cubic ordered In0.75Ga0.25P (P-43m), iron substitutional on indium (Fe_In), in the growth environment that most promotes this defect by ML-r²SCAN with HSE06 band edges (remark: further charges may be stable) → energy of defect formation with the Fermi level at the gap centre 1.47 eV
BaGeSi3O9 (P-6c2), interstitial H, in the growth that favours it most by ML-r²SCAN with HSE06 band edges (remark: further charges may be stable) → energy of defect formation with the Fermi level at the gap centre 1.26 eV
monoclinic KNpVO6 (C2), native oxygen interstitial (O_i), in the growth environment that most promotes this defect by ML-r²SCAN with HSE06 band edges (remark: further charges may be stable) → energy of defect formation with the Fermi level at the gap centre 1.83 eV
monoclinic FeSi16C15 (Cm), platinum substitutional on iron (Pt_Fe) by an ML model of the study of a defect (r²SCAN, against HSE06's band edges) (remark: further charges may be stable) → defect formation enthalpy at mid-gap EF under the growth conditions most favourable to the defect 2.77 eV
monoclinic Cu2HgSiTe3S (Cm), nitrogen substitutional on sulfur (N_S), in the growth environment that most promotes this defect by ML-r²SCAN+rVV10 with HSE06 band edges (remark: further charges may be stable) → energy of defect formation with the Fermi level at the gap centre 2.81 eV
tetragonal MgGa2SiAs4 (I-42m), native silicon interstitial (Si_i), in the growth environment that most promotes this defect by ML-r²SCAN+rVV10 with HSE06 band edges (remark: further charges may be stable) → energy of defect formation with the Fermi level at the gap centre 3.41 eV
rhombohedral Ba3Mn2PtO9 (R-3m), antisite barium on the platinum sublattice (Ba_Pt), in the growth environment that most promotes this defect by ML-r²SCAN with HSE06 band edges (remark: further charges may be stable) → energy of defect formation with the Fermi level at the gap centre 5.48 eV
monoclinic Ca2YAgHg2O6 (P2_1/m), sodium substitutional on mercury (Na_Hg) by an ML model of the study of a defect (r²SCAN, against HSE06's band edges) (remark: further charges may be stable) → defect formation enthalpy at mid-gap EF under the growth conditions most favourable to the defect 0.61 eV
rhombohedral Ir2Ge3Se3 (R-3), missing iridium atom (v_Ir), in the growth environment that most promotes this defect by ML-r²SCAN with HSE06 band edges (remark: further charges may be stable) → energy of defect formation with the Fermi level at the gap centre 1.96 eV
tetragonal YVO4 (I4_1/a), interstitial zinc atom (Zn_i), in the growth environment that most promotes this defect by ML-r²SCAN with HSE06 band edges (remark: further charges may be stable) → energy of defect formation with the Fermi level at the gap centre 0.79 eV
ferroelectric SrBi2Nb2O9, lithium substitutional on strontium (Li_Sr), in the growth environment that most promotes this defect by ML-r²SCAN with HSE06 band edges (remark: further charges may be stable) → energy of defect formation with the Fermi level at the gap centre 0.84 eV
rhombohedral BeS (R3m), aluminum substitutional on beryllium (Al_Be) by an ML model of the study of a defect (r²SCAN, against HSE06's band edges, with one trapped carrier's self-interaction removed) (remark: further charges may be stable) → defect formation enthalpy at mid-gap EF under the growth conditions most favourable to the defect 0.09 eV
enargite-type Cu3PSe4, interstitial hydrogen atom (H_i) by an ML model of the study of a defect (r²SCAN, against HSE06's band edges) (remark: further charges may be stable) → defect formation enthalpy at mid-gap EF under the growth conditions most favourable to the defect 1.68 eV
MgHgTeSe (R3m), Li on Mg's site, in the growth that favours it most by ML-r²SCAN+rVV10 with HSE06 band edges (remark: further charges may be stable) → energy of defect formation with the Fermi level at the gap centre -0.02 eV
triclinic NbSe2Br2 (P-1), sulfur substitutional on bromine (S_Br), in the growth environment that most promotes this defect by ML-r²SCAN+rVV10 with HSE06 band edges (remark: further charges may be stable) → energy of defect formation with the Fermi level at the gap centre 0.66 eV
cubic Cd4Al6MoO16 (I-43m), fluorine substitutional on oxygen (F_O), in the growth environment that most promotes this defect by ML-r²SCAN with HSE06 band edges (remark: further charges may be stable) → energy of defect formation with the Fermi level at the gap centre -0.17 eV
orthorhombic Ba2Nb2O7 (Cmc2_1), astatine substitutional on oxygen (At_O), in the growth environment that most promotes this defect by ML-r²SCAN with HSE06 band edges (remark: further charges may be stable) → energy of defect formation with the Fermi level at the gap centre 1.41 eV
Be2Ge2AsP3 (C2), Be on Ge's site, in the growth that favours it most by ML-r²SCAN with HSE06 band edges (remark: further charges may be stable) → energy of defect formation with the Fermi level at the gap centre 0.65 eV
orthorhombic TiO2 (Pbca), chromium substitutional on titanium (Cr_Ti) by an ML model of the study of a defect (r²SCAN, against HSE06's band edges) (remark: further charges may be stable) → defect formation enthalpy at mid-gap EF under the growth conditions most favourable to the defect 0.29 eV
trigonal Mg2SiO4 (P-3m1), nitrogen substitutional on oxygen (N_O), in the growth environment that most promotes this defect by ML-r²SCAN with HSE06 band edges (remark: further charges may be stable) → energy of defect formation with the Fermi level at the gap centre 2.65 eV
orthorhombic BaGa4O7 (Pmn2_1), rubidium substitutional on barium (Rb_Ba), in the growth environment that most promotes this defect by ML-r²SCAN with HSE06 band edges (remark: further charges may be stable) → energy of defect formation with the Fermi level at the gap centre 0.98 eV
Rb3LiPtO4 (C2/c), Pt vacancy, in the growth that favours it most by ML-r²SCAN with HSE06 band edges (remark: further charges may be stable) → energy of defect formation with the Fermi level at the gap centre 1.92 eV
monoclinic CsGaP2 (P2_1/c), yttrium substitutional on cesium (Y_Cs) by an ML model of the study of a defect (r²SCAN, against HSE06's band edges) (remark: further charges may be stable) → defect formation enthalpy at mid-gap EF under the growth conditions most favourable to the defect 2.82 eV
triclinic BaZnAs2O5 (P-1), native zinc interstitial (Zn_i), in the growth environment that most promotes this defect by ML-r²SCAN with HSE06 band edges (remark: further charges may be stable) → energy of defect formation with the Fermi level at the gap centre 2.63 eV
tetragonal K2Na4Be2O5 (P4_2/mnm), copper substitutional on oxygen (Cu_O), in the growth environment that most promotes this defect by ML-r²SCAN with HSE06 band edges (remark: further charges may be stable) → energy of defect formation with the Fermi level at the gap centre 2.47 eV
monoclinic GeSi2As3 (C2/m), zirconium substitutional on arsenic (Zr_As), in the growth environment that most promotes this defect by ML-r²SCAN+rVV10 with HSE06 band edges (remark: further charges may be stable) → energy of defect formation with the Fermi level at the gap centre 3.33 eV
triclinic Be3B7N7Te3 (P-1), interstitial arsenic atom (As_i) by an ML model of the study of a defect (r²SCAN+rVV10, against HSE06's band edges) (remark: further charges may be stable) → defect formation enthalpy at mid-gap EF under the growth conditions most favourable to the defect 4.00 eV
orthorhombic AgCu2PS4 (Pmn2_1), vanadium substitutional on copper, in the growth environment that most promotes this defect by ML-r²SCAN with HSE06 band edges (remark: further charges may be stable) → energy of defect formation with the Fermi level at the gap centre 2.65 eV
Cd3(AsO4)2 (P21/c), C on As's site, in the growth that favours it most by ML-r²SCAN with HSE06 band edges (remark: further charges may be stable) → energy of defect formation with the Fermi level at the gap centre 2.25 eV
triclinic C16H12FeO2Se (P-1), missing selenium atom (v_Se), in the growth environment that most promotes this defect by ML-r²SCAN with HSE06 band edges (remark: further charges may be stable) → energy of defect formation with the Fermi level at the gap centre 2.10 eV
RbSrVS4 (P21/m), F on S's site, in the growth that favours it most by ML-r²SCAN with HSE06 band edges (remark: further charges may be stable) → energy of defect formation with the Fermi level at the gap centre 0.74 eV
triclinic Bi2S6O21 (P-1), interstitial lithium atom (Li_i), in the growth environment that most promotes this defect by ML-r²SCAN with HSE06 band edges (remark: further charges may be stable) → energy of defect formation with the Fermi level at the gap centre 0.68 eV